Estimated by a model fitted to DFT

According to ML-estimated HSE06, the 1NN complex of one B atom in place of a host Ga atom with Hf occupying one Ga site in monoclinic Ga2O3 has a fixed-charge binding energy (q = +1) of 0.19 eV.

According to ML-HSE06, the nearest-neighbour configuration of the H interstitial and interstitial Cu in monoclinic HfO2 has a binding energy, neutral complex from neutral partners of 3.17 eV.